La7YZn16Ni8Ir8 (P63mc); ML-r2SCAN; optical absorption per unit volume of a small spherical particle in water between 700 and 1350 nm: 4.41 μm²/μm³